Estimates, from a fitted model

# ML-estimated Debye temperature θ_D [kelvin]; ML-estimated atomic volume Ω [Å³/atom]; ML-estimated Young's modulus E [GPa]; ML-estimated highest optical phonon frequency [cm^-1]
CeNi2S2 = 321 16.60 130 320
Ag0.12Cu2.88PSe4 = 255 20.7 70 380
HoMgCu4 = 296 15.62 110 280
AlC2Cr2Ir = 494 10.92 270 720
Ni0.26Au0.74 = 198 15.32 110 190
Zn8Cu4.5Fe0.5 = 382 13.37 150 270
Rb2PrGa8Ni3 = 245 20.2 76 280
CaPbSn4 = 171 27.5 50 150
NdFeMoO6 (P-3) = 387 13.28 120 870
Ca0.2Mg2.8Sb0.995Bi0.995Se0.01 = 207 27.2 43 250
NaFe0.8Co0.2As = 279 18.60 70 300
Ti0.84Mg0.176Sc0.044Al0.94 = 541 16.85 170 360
LiK3(H2Cs)4 = 194 25.9 20 840
Ce3DySb5 (P6_3/mcm) = 215 28.7 90 180
BaB1.88N0.12O4 = 321 13.56 55 1600
Si7S3 = 415 20.4 72 580
HfScMo = 228 20.6 100 250
TaPdS5 = 225 20.0 49 480
Ta0.53W0.47B = 539 10.63 550 680
ScRhAs = 294 16.29 170 280
RbSi2Au = 203 27.7 45 530
LiPd0.75Pt0.25 = 290 13.43 100 420
Te2AuF = 158 23.2 43 240
Mn0.74Fe0.26CoGe = 383 12.56 170 320